Surrogate-model predictions for materials that may not exist (not calculations):

Compound  Space group  Functional  Bulk modulus K [GPa]
Cu2Ge3O8  C2/m  ML-r2SCAN+U  167
NiSc3ZrHf2Sb2  P1  ML-r²SCAN  99
NiPO3  P-31m  ML-r2SCAN+U  129
Mo10Ti3C13  R-3m  ML-r²SCAN  343